Estimates, from a fitted model

# ML-estimated melting point T_m [kelvin]; ML-estimated highest zone-center phonon frequency [cm-1]
TlSe2 | 677 241
Ni5Pt | 1681 283
NiV2Sb | 1510 257
Sr2Mg(BO2)6 | 1339 1551
BrCl | 219 414
YZr | 1683 154
KDySe2O6 | 1110 855
PtO5 | 628 995
In3Fe5O12 (space group Ia-3d, no. 230) | 1735 717
CuMn3P2 | 1293 376
Tm4Ag3AsS9 | 1353 357
ZrO13 | 409 1484
Y0.1Nb0.9 | 2206 229
La3Si5 | 1763 400
Sn4Ir3 | 1573 219
Fe0.8835Ge0.0465S | 1346 384
MoH5 | 412 2105
TiIrSi | 2247 447
AlZn6SbAs4 | 1253 322
NiOs | 2093 230
Lu3Al2 | 1461 297
Sc3TcO8 | 1851 848
Ho2Nb | 1615 163
NdSbTeMo3Se8 | 1342 321
Na5Mn2GaF12 | 1004 572
Sm2ZnI8 | 791 179
Ag2MgGeSe4 | 1070 309
Rb2PdI4 | 709 196
KErI4 | 889 159
Ba2NI | 1357 345
Co12NiB6 | 1532 586
In2Pb | 381 95.8